Neural-network predictions for known or invented materials (not first-principles results):

CaAg2Au [R3m] was studied in ML-DFT (r2SCAN), where its rms Fermi velocity equals 8.9 ×10⁵ m/s.
Within ML-DFT (r2SCAN), potassium hexachlorostannate(IV) (K2SnCl6) [P-3m1] is found to have an electron mass (in the ab plane) of 0.55 m_e.
RbGaH4 [Pmm2] was studied in ML-DFT (r2SCAN), where its electron polaron binding equals 151 meV.
Within ML-DFT (r2SCAN), Sr4LaTa2BiO12 [C2/m] is found to have an electron polaron mass of 1.61 m_e.
Within ML-r²SCAN+rVV10 and r²SCAN, Ba3Al2P4 [Pnma] is found to have a strongest infrared line's intensity of 861 km/mol.
Within ML-r²SCAN+U, CsPbCrF6 [P3m1] is found to have a magnon bandwidth of 0.52 meV.
Within ML-r²SCAN shifted to the HSE06 gap, Ba3NaSr3Si4S12 [P1] is found to have a predicted onset above band gap of 0.215 eV.
dihafnium silicide (Hf2Si) [Pnma] was studied in ML-DFT (r2SCAN), where its states at the Fermi level equals 0.679 per eV per atom.
An iron-for-zinc substitution (Fe_Zn) in Zn2Ge2AsP3 [C2] was studied in ML-r²SCAN with HSE06 band edges (remark: further charges may be stable), where its transition level below conduction band (+1/0) equals 1.59 eV.
ReFe2Ge3 [P4/mmm] was studied in ML-DFT (r2SCAN), where its resistivity times mean free path equals 20.7 ×10⁻¹⁶ Ω m².
Within ML-DFT (r2SCAN), the (001) surface plane of BeAt2O6 [P21] is found to have a filled surface states above valence top of 0.304 eV.
C16H14Br2N2 [Imm2] was studied in ML-r²SCAN+rVV10, where its cohesive energy equals 4.94 eV/atom.
Within ML-DFT (r2SCAN), InAlGeS [I212121] is found to have a density of 4.12 g/cm³.
AgPd2Te4 [Fd-3m] was studied in ML-hybrid DFT (HSE06), where its predicted band gap with spin-orbit coupling equals 0.00 eV.
In2Ni3Rh3 [Pmmm] was studied in ML-DFT (r2SCAN), where its spin polarisation at Fermi level equals -36 %.
Within ML-r²SCAN+U, ZnGe(FeO3)2 [R-3] (at 300 K) is found to have a median lifetime (heat carriers) of 10.9 ps.